Estimated by a model fitted to DFT

Within estimated r2SCAN+rVV10, ScAl3C3(10-10) [P63/mmc] covered by VNi3(001) [I4/mmm] (remark: this method failed a lab check: work of separation) is found to have a work of separation of 2.26 J/m².
Within estimated r2SCAN+rVV10, Ba2ZnAs2(010) [Ibam] covered by AgCd2GaS4(100) [Pmn21] is found to have a work of separation of 1.06 J/m².
Mg2Ge(111) [Fm-3m] covered by Cu2CdGeSe4(001) [I-42m] was studied in estimated r2SCAN+rVV10, where its work of separation equals 0.93 J/m².
Within estimated r2SCAN+rVV10, SrTiO3(110) [Pm-3m] covered by NdAlO3(01-12) [R-3c] is found to have a work of separation of 1.74 J/m².
Ag(001)/Sn-ended 211 MAX-type Ti2SnC(0001) was studied in estimated r2SCAN+rVV10 (remark: this method has passed no lab check, and failed one on pairs that react), where its work of separation equals 1.85 J/m².
Within estimated r2SCAN+rVV10, P-3m1 MgI2(01-11) on Pm-3m KMgF3(100) is found to have a work of separation of 0.37 J/m².
Within estimated r2SCAN+rVV10, La2O2Te(101) [I4/mmm] covered by RuAl(100) [Pm-3m] (remark: this method failed a lab check: work of separation) is found to have a work of separation of 1.67 J/m².
Pm-3m ErMg(110) on P213 RuSi(110) was studied in estimated r2SCAN+rVV10 (remark: this method failed a lab check: work of separation), where its work of separation equals 3.39 J/m².
Within estimated r2SCAN+rVV10, R-3m Sb(0001) on Pbam Y4C5(010) is found to have a work of separation of 1.31 J/m².
Within estimated r2SCAN+rVV10, GdNbO4(22-1) [C2/c] covered by Bi2O2Se(101) [I4/mmm] is found to have a work of separation of 0.49 J/m².
GaN(110) [F-43m] covered by YRh2(110) [Fd-3m] was studied in estimated r2SCAN+rVV10 (remark: this method failed a lab check: work of separation), where its work of separation equals 2.81 J/m².
Within estimated r2SCAN+rVV10, TlInSe2(211) [I4/mcm] covered by TiSe(10-10) [P63/mmc] (remark: this method failed a lab check: work of separation) is found to have a work of separation of 0.54 J/m².
Within estimated r2SCAN+rVV10, ZnIn2Se4(100) [I-4] covered by MgGeAs2(001) [I-42d] is found to have a work of separation of 1.17 J/m².
KI(110) [Fm-3m] covered by TiSi2(010) [Cmcm] was studied in estimated r2SCAN+rVV10 (remark: this method failed a lab check: work of separation), where its work of separation equals 0.37 J/m².
Within estimated r2SCAN+rVV10, ZnIn2Se4(100) [I-4] covered by ZrAl3(001) [I4/mmm] (remark: this method failed a lab check: work of separation) is found to have a work of separation of 1.09 J/m².
HfB12(100) [Fm-3m] covered by Re(10-11) [P63/mmc] was studied in estimated r2SCAN+rVV10, where its work of separation equals 5.45 J/m².
Within estimated r2SCAN+rVV10, Pd7Se4(100) [P21212] covered by TiSi2(010) [Cmcm] is found to have a work of separation of 3.3 J/m².
Within estimated r2SCAN+rVV10, P-3m1 ZrTe2(0001) on P6/mmm ScB2(11-20) is found to have a work of separation of 1.09 J/m².
Within estimated r2SCAN+rVV10, BaPd(010) [Cmcm] covered by Ta4N5(100) [I4/m] is found to have a work of separation of 1.7 J/m².
TiB(101) [Pnma] covered by Co2FeAl(110) [Fm-3m] was studied in estimated r2SCAN+rVV10, where its work of separation equals 4.02 J/m².
Within estimated r2SCAN+rVV10, TbNiSb(110) [F-43m] covered by MoP(10-10) [P-6m2] (remark: this method failed a lab check: work of separation) is found to have a work of separation of 2.34 J/m².
Within estimated r2SCAN+rVV10, Al(110) [Fm-3m] covered by W2B(001) [I4/mcm] is found to have a work of separation of 3.94 J/m².
OsAs2(010) [Pnnm] covered by LaRh2(111) [Fd-3m] was studied in estimated r2SCAN+rVV10 (remark: this method failed a lab check: work of separation), where its work of separation equals 2.54 J/m².
PtSn(10-10) [P63/mmc] covered by W2B(001) [I4/mcm] was studied in estimated r2SCAN+rVV10, where its work of separation equals 3.18 J/m².